# Output of a DFT surrogate (not simulated directly)

Fm-3m KH(100) on F-43m InP(100)
functional: ML-r2SCAN+rVV10 with HSE06 band edges
hole barrier from KH into InP: -1.8 eV

Ti6V3N11 (space group P2/c), (11-1) surface
functional: ML-RPBE
N adsorption energy (RPBE): 1.0 eV

amorphous Si2O3 on SiGe
functional: ML-r2SCAN with hybrid band edges
remark: a learned potential made the glass; this method failed a lab check
conduction band offset (CBO, Si2O3 minus SiGe): 3.7 eV

RhMnCa2O6 (space group P2_1/m)
functional: ML-r2SCAN+U
remark: without LO-TO splitting
top zone-centre optical mode: 685 cm^-1